Estimates, from a fitted model

# ML-estimated bandgap [electronvolts]; ML-estimated hardness [GPa]; ML-estimated average atomic volume [Å³]; ML-estimated Debye temperature [K]; ML-estimated formation energy [eV atom⁻¹]
SmSbO4: 4.1 7.0 13.2 427 -2.7
SmAsS4 (I41/acd): 2.3 2.3 24 256 -1.0
Ge0.7Si0.3O2: 5.9 9 12.9 437 -2.3
MnSbSe3: 0.9 1.2 25 182 -0.48
Rb0.95Cs0.05CuZrS3: 1.5 2.3 22 252 -1.5
Ba2LiAl0.01Ga0.99S4: 3.5 2.9 25 269 -1.8
monoclinic RbCs3Ge2O6 (C2/c): 4.7 2.4 21 219 -2.0
BaNaH3: 3.9 1.7 16.2 328 -0.51
Re2WO6: 0.64 13 11.1 458 -1.7
orthorhombic Li0.97Zn0.03Ge1.95Ga0.05N3 (Cmc21): 3.8 13 11.2 637 -0.50
Li2Zn3(SeO3)4: 5.0 3.0 13.6 308 -1.4
Sn0.2Ge0.8Se: 1.0 1.2 24 207 -0.32
Al2Na2SiS6: 4.0 2.4 23 297 -1.3
Al4SrSe7: 3.5 3.1 25 244 -1.3
CrBi0.25Ge0.75SO: 1.1 4.4 16.1 315 -1.1
CdLi2GeSe4: 2.2 1.8 24 227 -0.9